* amorphous As45Ge3Se41S11: ML-r2SCAN+D3 (remark: a learned potential made the glass) ΔE_f -0.03 eV per atom
* non-crystalline Ti0.39Si0.35Sr0.26Ox: ML-DFT (r2SCAN) (remark: a learned potential made the glass) ΔE_f -3.13 eV per atom
* non-crystalline silicon aluminum oxynitride (Si0.9Al0.1O1.442N0.338): ML-DFT (r2SCAN) (remark: a learned potential made the glass) ΔE_f -2.50 eV per atom
* amorphous As91La9 oxide: ML-DFT (r2SCAN) (remark: a learned potential made the glass) ΔE_f -1.94 eV per atom